# Output of a DFT surrogate for known or invented materials

We ran ML-r²SCAN on Rb2NaFeF6 in P-1 and found that its static dielectric constant is 7.
When Li3Hf2AgTe2O12 in C2/c is calculated with ML-HSE, the electronic permittivity is 3.6.
When interstitial strontium diffusion in strontium tantalum nitride Sr₅TaN₅ in Pbcm (ion charge: 2, path: the easiest) is calculated with ML-HSE06 on a learned potential's paths, the migration barrier is 0.3 eV.
When amorphous In16Ge10Se26Hf48 is calculated with ML-r2SCAN+rVV10 (remark: a learned potential made the glass), the density is 10.3 g/cm³.
We ran ML-r2SCAN+rVV10 with HSE06 band edges on a Rh(111) contact to 1L-SnS₂ (remark: this method failed a lab check) and found that its electron barrier is 0.4 eV.
When the InGaP₂(001)/VNi₂Ga interface is calculated with ML-r²SCAN, the interface energy is 0.2 J/m².
When the strontium iron nickel carbide Sr₂FeNiC₆ in P3̄m1 is calculated with ML-r²SCAN, the shear modulus is 51 GPa.
When an interstitial hydrogen atom in potassium copper sulfide KCuS in Pnma is calculated with ML-r2SCAN+rVV10 with HSE06 band edges (remark: further charges may be stable), the transition level above valence band (0/-1) is 1.7 eV.
When amorphous Ge23Al18Se59 is calculated with an ML model of a learned potential, the density is 4.2 g/cm³.
When the dysprosium palladium selenide DyPdSe in P2₁3 is calculated with ML-PBEsol with spin–orbit coupling, the resistivity at 300 K is 110 μΩ cm.
We ran ML-HSEsol on Na₂GeO₃ in P3̄ and found that its estimated band gap is 5.0 eV.
We ran ML-r²SCAN on Ti₂FeIrCr₂ intermetallic in Ibam and found that its estimated band gap is 0.0 eV.